Estimates for ideal, clean interfaces

tetragonal Ta2B(211)/α-Li3N(11-20) junction
functional: ML-predicted r2SCAN+rVV10
remark: this method failed a lab check: work of separation
work per unit area to separate the interface into two free surfaces: 2.82 J m⁻²

body-centered cubic Na(100)/cubic MgAl2O4(100) junction
functional: ML-predicted r2SCAN+rVV10
remark: this method failed a lab check: work of separation
work per unit area to separate the interface into two free surfaces: 1.6 J m⁻²

Ba(110) on WO3(001) (monoclinic tungsten trioxide structure)
functional: ML-predicted r2SCAN+rVV10
remark: this method failed a lab check: a work of adhesion's change between two substrates
reversible work per unit area to separate the interface into two free surfaces: 2.57 J m⁻²

orthorhombic ZrSi(001)/β-Ta2N(10-10) junction
functional: ML-predicted r2SCAN+rVV10
work per unit area to separate the interface into two free surfaces: 3.46 J m⁻²